{"compound": "Zn5FeW6O22", "space_group": "Cc", "method": "ML-r²SCAN+U shifted to the HSE06 gap", "estimated E_onset − Eg [eV]": 0.163}
{"compound": "Sr2Cu4RuGa3", "space_group": "P-4m2", "method": "ML-r2SCAN", "density [g/cm3]": 6.62}